ML estimates for possibly hypothetical materials

According to ML-r²SCAN, Mn3Zn4 (I4/mmm) has a resistivity × MFP, worst axis of 18.5 ×10⁻¹⁶ Ω m².
According to ML-r2SCAN+U, Ba2CoV2O8(OH) (P21/m) has a mean-field transition temperature TMF of 17.4 K.
At the ML-r2SCAN+rVV10 shifted to the HSE06 gap level, ordered Na0.625K0.375H (R-3m) shows a predicted absorption onset relative to the band gap of 0.228 eV.
According to ML-r²SCAN, Ta4W (I4/m) has a second-order elastic constant C13 of 171 GPa.
According to ML-r²SCAN, Sr2AgIrO6 (Fm-3m) has an average elastic wave velocity vm of 2.44 km s⁻¹.
According to ML-r2SCAN+rVV10, Ti6MnGa2O7F8 (P3221) has a predicted ∂Eg/∂(ln V) of 0.67 eV.
At the ML-r²SCAN level, Sr5Ti6AgPtRh3 (I4/mmm) shows a universal anisotropic index of 0.79.
According to ML-r2SCAN+rVV10 and HSE06, GeWO5 (P212121) has an intensity of the strongest IR band of 1768 km/mol.